Estimated by a model fitted to DFT

compound, symmetry, case, theory, result
"crystalline InGaZnO4, with Ga and Zn ordered in rows", -, nearest-neighbor pair of an indium atom at an interstitial site and a vacant zinc site, ML-predicted HSE06, binding energy of the pair in charge state +1 5.1 eV
HfZrO4, Pc, "nearest-neighbour configuration of one Y atom in place of a host Zr atom and the Mn_Zr substitutional defect, an ordered alloy", ML-estimated HSE06, reaction energy gain for Mn_Zr(-1) + Y_Zr(-1) → Mn_Zr–Y_Zr(-2) -0.03 eV
monoclinic HfO2, P21/c, interstitial Be next to interstitial F, estimated HSE06, binding energy (positive if they attract) (Fermi level at the host's own trapped hole's level) -0.12 eV
zinc-blende BN, -, "complex of germanium at a boron site and an extra, interstitial boron atom", estimated HSE06, stabilization energy of the pair in Ge_B(+1) + B_i(-1) → Ge_B–B_i(0) 2.55 eV
wurtzite GaN, P63mc, "Cl on N's site next to interstitial vanadium (V, which isn't a vacancy)", estimated HSE06, E_b for Cl_N⁰ + vanadium_i⁺ → (Cl_N–vanadium_i)⁺ (positive if bound) 0.75 eV
CaF2, "Fm-3m, cubic", Sc replacing Ca next to a vanadium interstitial, ML-estimated DFT-HSE06, association energy for Sc_Ca[+1] + vanadium_i[0] → (Sc_Ca-vanadium_i)[+1] (energy released on pairing) 0.61 eV
α-quartz SiO2, P3221, sodium replacing a silicon atom next to a H_i interstitial, surrogate HSE06, binding energy (attraction positive) for Na_Si(+1) + H_i(+1) → Na_Si–H_i(+2) 1.08 eV
cubic GaAs, -, La_Ga-C_i complex, surrogate HSE06, "complex binding energy, La_Ga(0) + C_i(+1) → La_Ga–C_i(+1) 0.43 eV"
"hafnon, HfSiO4", -, first-neighbour pair formed by N substituting for O and a single Te atom replacing O, estimated HSE06, binding energy of the neutral pair 0.74 eV
diamond cubic Si, Fd-3m, Pd on Si's site next to Sn on Si's site, ML-predicted HSE06, binding energy (positive if they attract) (Pd_Si(0) + Sn_Si(0) → Pd_Si–Sn_Si(0)) 0.24 eV
MgO, Fm-3m, P_Mg substitution paired with a Cu_i interstitial, ML-HSE06, binding energy for P_Mg(+3) + Cu_i(+1) → P_Mg–Cu_i(+4) -0.31 eV
zinc-blende GaP, F-43m, complex of W substituting for Ga and W on the Ga site, estimated HSE06, association energy for W_Ga(+1) + W_Ga(+2) → W_Ga–W_Ga(+3) -0.5 eV
θ-Al2O3, -, As-on-Al substitution with the Fe-on-Al substitution as its nearest neighbour, ML-predicted HSE06, binding energy (positive if they attract) (As_Al(+1) + Fe_Al(0) → As_Al–Fe_Al(+1)) 0.49 eV
beta-Ga2O3, C2/m, Zr on Ga's site next to interstitial Li, ML-estimated HSE06, "energy lowering upon pairing, Zr_Ga(+1) + Li_i(+1) → Zr_Ga–Li_i(+2) -0.39 eV"
diamond-cubic Ge, Fd-3m, nearest-neighbor pair of Te replacing a Ge atom and a Sn atom occupying a Ge site, ML-predicted HSE06, binding energy evaluated at mid-gap 0.06 eV
2H-MoS2, P63/mmc, Fe_i interstitial beside the S vacancy, ML-predicted HSE06, binding energy (positive if they attract) (v_S(0) + Fe_i(+1) → v_S–Fe_i(+1)) 1.59 eV
rhombohedral LaAlO3, -, interstitial Co next to interstitial Li, ML-HSE06, binding energy (positive if they attract) (Co_i(-1) + Li_i(+1) → Co_i–Li_i(0)) 0.46 eV
wurtzite ZnO, -, Ag-on-Zn substitution with a single Cl interstitial as its nearest neighbour, estimated HSE06, binding energy (positive if they attract) (between neutral defects) 2.31 eV
CuAu-I ordered InGaAs2, -, "Be_In-Cu_i complex, an ordered alloy", ML-HSE06, charge-neutral pair binding energy 1.1 eV
4H-SiC, -, Bi on C's site next to interstitial C, ML-HSE06, Fermi-level-dependent binding energy at mid-gap 0.67 eV
zinc-blende GaSb, F-43m, Sc_Ga substitutional defect paired with Si substituting for Ga at nearest-neighbour distance, surrogate HSE06, binding energy of the complex formed via Sc_Ga(0) + Si_Ga(+1) → Sc_Ga–Si_Ga(+1) 0.04 eV
wurtzite BeO, -, C on Be's site next to a vacancy of Be, ML-HSE06, "complex binding energy, C_Be(+2) + v_Be(0) → C_Be–v_Be(+2) 0.68 eV"
zinc-blende CdTe, -, substitutional La on the Cd sublattice next to Mn in place of one Cd atom, ML-estimated HSE06, binding energy of the pair in charge state +1 0.17 eV
bixbyite Y2O3, -, "extra, interstitial sodium atom beside sulfur in place of one oxygen atom", ML-HSE06, binding energy evaluated at mid-gap 0.17 eV